Estimated by a model fitted to DFT

| Crystal | Theory | Work of separation [J/m²] |
|---|---|---|
| YGe3(010)/V3Sn(100) | ML-r2SCAN+rVV10 | 3.2 |
| TaN(11-20) (P-6m2)/NdB6(111) | ML-r2SCAN+rVV10 | 3.1 |
| LaZn5(0001)/Ta5N6(0001) | ML-r2SCAN+rVV10 | 3 |
| FeNi3(110)/β-W(110) | ML-r2SCAN+rVV10 | 5 |
| CaTiO3(001)/K2S(110) | ML-r2SCAN+rVV10 | 0.8 |
| YbHg(110)/Ta2N(10-10) | ML-r2SCAN+rVV10 | 2.8 |
| RbTmS2(10-14)/GaPO4(10-10) | ML-r2SCAN+rVV10 | 0.6 |
| Zr3Te(101)/Th(110) | ML-r2SCAN+rVV10 | 2.3 |